Estimates for ideal, clean interfaces

Crystal & Theory & Remark & Result \\
\hline
C2/m niobium ditelluride (10-1)/Pnma dinickel germanide (001) interface & ML-r2SCAN+rVV10 & - & work of separation (WoS) 1.4 J m⁻² \\
P6$_{3}$/mmc carbon(0001)/Im-3m tantalum(110) interface & ML-r2SCAN+rVV10 & - & work of separation (WoS) 1.34 J m⁻² \\
zirconium(0001) on divanadium carbide (111) (ζ-Fe2N structure) & ML-r2SCAN+rVV10 & this method has passed no lab check, and failed one on pairs that react & interfacial cleavage energy 4.16 J m⁻² \\
zinc(0001) on V-terminated SrVO$_{3}$(001) (cubic perovskite structure) & ML-r2SCAN+rVV10 & this method has passed no lab check, and failed one on pairs that react & interfacial cleavage energy 0.82 J m⁻² \\
I4$_{1}$md niobium arsenide (103)/I4/mmm diplatinum silicide (101) interface & ML-r2SCAN+rVV10 & - & work of separation (WoS) 2.07 J m⁻² \\
Mg(0001) on YPO4(100) (zircon structure) & ML-r2SCAN+rVV10 & this method failed a lab check: a work of adhesion's change between two substrates & interfacial cleavage energy 0.7 J m⁻² \\
P6$_{3}$/mmc beryllium(0001)/Fm-3m gold(111) interface & ML-r2SCAN+rVV10 & - & work of separation (WoS) 2.64 J m⁻² \\
Fm-3m actinium(111)/I4/mmm lithium cyanamide (101) interface & ML-r2SCAN+rVV10 & this method failed a lab check: work of separation & work of separation (WoS) 0.56 J m⁻² \\
P6$_{3}$/mmc osmium(10-10)/P-4m2 AlGaAs$_{2}$(112) [zincblende (110)] interface & ML-r2SCAN+rVV10 & this method failed a lab check: work of separation & work of separation (WoS) 2.67 J m⁻² \\
I-42d CuInTe2(110) on Fm-3m Ar(100) & ML-r2SCAN+rVV10 & - & work of separation (WoS) 0.11 J m⁻² \\
P-3m1 tantalum hemicarbide (10-10)/Im-3m cesium(110) interface & ML-r2SCAN+rVV10 & - & work of separation (WoS) 1.43 J m⁻² \\
Cmcm titanium disilicide (001)/Fm-3m silver(100) interface & ML-r2SCAN+rVV10 & - & work of separation (WoS) 2.14 J m⁻² \\
Fm-3m tantalum nitride (100)/Fm-3m barium telluride (100) interface & ML-r2SCAN+rVV10 & this method failed a lab check: work of separation & work of separation (WoS) 0.77 J m⁻² \\
P6/mmm YCu$_{5}$(10-10)/Pnma dicalcium silicate (100) interface & ML-r2SCAN+rVV10 & this method failed a lab check: work of separation & work of separation (WoS) 1.28 J m⁻² \\
I4$_{1}$/amd tin(101)/Im-3m cesium(110) interface & ML-r2SCAN+rVV10 & - & work of separation (WoS) 0.79 J m⁻² \\
P4$_{2}$/nmc zirconia(001)/R-3m barium hexafluoronickelate(IV) (10-10) interface & ML-r2SCAN+rVV10 & - & work of separation (WoS) 0.58 J m⁻² \\
Pm-3m TmAu(100)/Pnma dicalcium stannide (100) interface & ML-r2SCAN+rVV10 & this method failed a lab check: work of separation & work of separation (WoS) 1.68 J m⁻² \\
CuAu(101) on lithium oxide (110) (antifluorite structure) & ML-r2SCAN+rVV10 & this method failed a lab check: a work of adhesion's change between two substrates & interfacial cleavage energy 1.17 J m⁻² \\
Fd-3m YIr$_{2}$(100)/Cmc2$_{1}$ Ge$_{2}$ON$_{2}$(110) interface & ML-r2SCAN+rVV10 & this method failed a lab check: work of separation & work of separation (WoS) 3.75 J m⁻² \\
Pm-3m LuMg(100) on Pm-3m TlCl(110) & ML-r2SCAN+rVV10 & this method failed a lab check: work of separation & work of separation (WoS) 1.39 J m⁻² \\
Fm-3m holmium monosulfide (100)/C2/m tantalum diarsenide (20-1) interface & ML-r2SCAN+rVV10 & - & work of separation (WoS) 1.46 J m⁻² \\
Pnma antimony trisulfide (100)/Fm-3m lithium telluride (111) interface & ML-r2SCAN+rVV10 & - & work of separation (WoS) 0.3 J m⁻² \\
I4/mcm diiron boride (101)/Pm-3m YPt$_{3}$(100) interface & ML-r2SCAN+rVV10 & - & work of separation (WoS) 4 J m⁻² \\
Fm-3m actinium(111)/P6$_{3}$/mcm Sc$_{5}$Si$_{3}$(0001) interface & ML-r2SCAN+rVV10 & - & work of separation (WoS) 2 J m⁻² \\